# A fitted model's guesses (not first-principles results)

KBi3O4Cl2 in Amm2 was studied in ML-r2SCAN shifted to the HSE06 gap, where its long-wavelength refractive-index anisotropy equals 0.128.